Rough figures, taken from calculations and perturbed at random

With approximate HSE06, we obtain for P on S's site next to a vacancy of S in 2H-MoS2 (P63/mmc) a binding energy Eb (positive means attraction) for P_S⁻ + v_S⁰ + h⁺ -> (P_S–v_S)⁰ of 0.48 eV. Calculations on a missing oxygen atom paired with a carbon substitutional on aluminum (v_O–C_Al) in corundum (Al₂O₃) with approximate HSE06 (remark: C_Al–v_O(-1) can rearrange into a lower defect; C_Al–v_O(-2) can rearrange into a lower defect; C_Al–v_O can rearrange into a lower defect) yield a (2-/-) thermodynamic transition level above the valence band edge of 6.18 eV. Calculations on the copper interstitial paired with a sulfur substitutional on oxygen (Cuᵢ–S_O) in m-HfO₂ with approximate HSE06 (remark: S_O–Cu_i(+7) may not be converged; S_O–Cu_i(+6) may not be converged; the host may rearrange around S_O–Cu_i(+7); a level of S_O–Cu_i may be missing) yield a (6+/7+) thermodynamic transition level above the valence band edge of 0.43 eV. Calculations on the sodium interstitial paired with a sulfur substitutional on oxygen (Naᵢ–S_O) in alpha-quartz SiO₂ (P3₂21) with approximate HSE06 yield a binding energy Eb (positive means attraction) for neutral pair from neutral constituents of 0.61 eV.